CaLuB3PtO9 in Cmcm, at 300 K
functional: ML-r²SCAN
isotopically pure lattice thermal conductivity: 8 W/(m K)

a-Ge0.22Sb0.62Se0.16
functional: ML-r²SCAN
remark: a learned potential made the glass
static dielectric constant: 38